Estimated by a model fitted to DFT

β-trisilicon tetranitride, iron-for-silicon substitution paired with a chromium interstitial | surrogate HSE06 (remark: shallow levels aren't counted) | (0/-) CTL above the VBM: 3.47 eV
wurtzite aluminium nitride, scandium-for-aluminum substitution paired with an yttrium-for-aluminum substitution | ML-predicted HSE06 (remark: shallow levels aren't counted) | (0/-) CTL above the VBM: 5.48 eV
monoclinic HfO2 (space group P21/c), Ba on Hf's site next to Sr on Hf's site | estimated HSE06 (remark: shallow levels aren't counted) | (0/2-) CTL above the VBM: 1.55 eV
beta-gallium sesquioxide (space group #12), beryllium-for-gallium substitution paired with a nickel interstitial | ML-predicted HSE06 (remark: shallow levels aren't counted) | (2+/+) CTL above the VBM: 0.21 eV
zirconium(IV) silicate (ZrSiO<sub>4</sub>) (space group #141), boron-for-zirconium substitution paired with a silicon-site vacancy | surrogate HSE06 (remark: shallow levels aren't counted) | (0/-) CTL above the VBM: 1.46 eV
monoclinic ZrO2 (space group P21/c), La on Zr's site next to Te on O's site | estimated HSE06 (remark: shallow levels aren't counted) | (+/-) CTL above the VBM: 2.15 eV
θ-aluminum(III) oxide, nitrogen-for-oxygen substitution paired with a tungsten-for-aluminum substitution | ML-HSE06 (remark: shallow levels aren't counted) | (0/-) CTL above the VBM: 5.52 eV
hexagonal gallium mononitride, phosphorus-for-gallium substitution paired with a nitrogen-site vacancy | surrogate HSE06 (remark: shallow levels aren't counted) | (2+/+) CTL above the VBM: 1.67 eV
anatase titanium(IV) oxide (space group #141), zirconium-for-titanium substitution paired with a nitrogen interstitial | ML-HSE06 (remark: shallow levels aren't counted) | (+/0) CTL above the VBM: 2.32 eV
sphalerite-type cadmium(II) telluride, gallium-for-cadmium substitution paired with a germanium-for-cadmium substitution | estimated HSE06 (remark: shallow levels aren't counted) | (3+/+) CTL above the VBM: 0.58 eV
HfSiO4 (space group I41/amd), Ge on Hf's site next to a vacancy of Hf | estimated HSE06 (remark: shallow levels aren't counted) | (4-/6-) CTL above the VBM: 5.97 eV
cassiterite (tin(IV) oxide), beryllium-for-tin substitution paired with a copper interstitial | ML-predicted HSE06 (remark: shallow levels aren't counted) | (+/0) CTL above the VBM: 1.3 eV
wurtzite zinc monoxide (space group #186), carbon-for-oxygen substitution paired with a lithium interstitial | ML-predicted HSE06 (remark: shallow levels aren't counted) | (+/0) CTL above the VBM: 1.41 eV
cubic Y2O3 (space group Ia-3), Se on O's site next to interstitial N | surrogate HSE06 (remark: shallow levels aren't counted) | (4+/3+) CTL above the VBM: 0.49 eV
2H-MoS2 (space group P63/mmc), Cu on Mo's site next to O on S's site | ML-predicted HSE06 (remark: shallow levels aren't counted) | (0/-) CTL above the VBM: 0.21 eV
A-type lanthanum sesquioxide, sodium-for-lanthanum substitution paired with a tellurium-for-oxygen substitution | ML-estimated HSE06 (remark: shallow levels aren't counted) | (2+/0) CTL above the VBM: 1.65 eV
zinc blende gallium monophosphide (space group #216), molybdenum-for-gallium substitution paired with a phosphorus-site vacancy | estimated HSE06 (remark: shallow levels aren't counted) | (-/2-) CTL above the VBM: 1.67 eV
cubic scandium sesquioxide (space group #206), lithium-for-scandium substitution paired with an oxygen-on-scandium antisite | ML-HSE06 (remark: shallow levels aren't counted) | (2+/+) CTL above the VBM: 0.67 eV
hafnium zirconate (HfZrO<sub>4</sub>) (space group #7), copper-for-zirconium substitution paired with an oxygen self-interstitial, ordered mixed crystal | ML-estimated HSE06 (remark: shallow levels aren't counted) | (2-/4-) CTL above the VBM: 2.64 eV
alpha-quartz silicon(IV) oxide (space group #154), selenium-for-oxygen substitution paired with a potassium interstitial | ML-predicted HSE06 (remark: shallow levels aren't counted) | (+/-) CTL above the VBM: 6.15 eV
zinc blende gallium monoarsenide (space group #216), arsenic-on-gallium antisite paired with a scandium-for-gallium substitution | surrogate HSE06 (remark: shallow levels aren't counted) | (+/0) CTL above the VBM: 0.79 eV
bixbyite diindium trioxide, germanium-for-indium substitution paired with a vanadium interstitial | estimated HSE06 (remark: shallow levels aren't counted) | (4+/3+) CTL above the VBM: 1.7 eV
antiferrodistortive strontium titanium trioxide, zinc-for-strontium substitution paired with a beryllium interstitial | ML-HSE06 (remark: shallow levels aren't counted) | (3+/2+) CTL above the VBM: 0.29 eV
4H-carborundum, aluminum-for-silicon substitution paired with a fluorine interstitial | estimated HSE06 (remark: shallow levels aren't counted) | (0/2-) CTL above the VBM: 1.59 eV